Compound  Symmetry  Case  Theory  WF [eV]
MgAg12Zn6 (0001) surface  R-3  -  ML-DFT-r2SCAN  4.42
Sc4MoRh  P4/mmm  (103) surface  ML-DFT-r2SCAN  3.57
La4Zn3Al  Pmmm  (100) surface  ML-r2SCAN+rVV10  3.39
Co2Al3 (001) surface  I4/mmm  -  ML-DFT-r2SCAN  3.40
HgGe2Ti2 (0001) surface  R-3m  -  ML-r2SCAN+rVV10  4.69
Lu3MgAs3Se (0001) surface  P-3m1  -  ML-r2SCAN+rVV10  4.97
Hf2Zr (010) surface  Cmcm  -  ML-DFT-r2SCAN  3.69
TbSmGa  I4/mmm  (001) surface  ML-DFT-r2SCAN  2.91